Estimated by a model fitted to DFT

film of MgB2(0001) [P6/mmm] on Rh(110) [Fm-3m] / ML-estimated r2SCAN+rVV10 / separation work 5 J/m²
film of SrAg5(10-10) [P6/mmm] on K2PtS2(011) [Immm] / ML-estimated r2SCAN+rVV10 (remark: this method failed a lab check: work of separation) / separation work 0.85 J/m²
C2/m CuAl(10-1) on Cmcm CaAg(010) / ML-estimated r2SCAN+rVV10 / separation work 2.25 J/m²
Fm-3m NiSi2(110) on Pm-3m RuAl(110) / ML-estimated r2SCAN+rVV10 / separation work 3.9 J/m²
film of SnO(001) [P4/nmm] on Si(110) [Fd-3m] / ML-estimated r2SCAN+rVV10 / separation work 0.92 J/m²
film of Al(111) [Fm-3m] on PrOI(001) [P4/nmm] / ML-estimated r2SCAN+rVV10 (remark: this method failed a lab check: work of separation) / separation work 0.24 J/m²
film of Ag3Sn(001) [Pmmn] on LuVO4(100) [I41/amd] / ML-estimated r2SCAN+rVV10 (remark: this method failed a lab check: work of separation) / separation work 0.56 J/m²
film of HfGe2(010) [Cmcm] on Ag(110) [Fm-3m] / ML-estimated r2SCAN+rVV10 / separation work 2.02 J/m²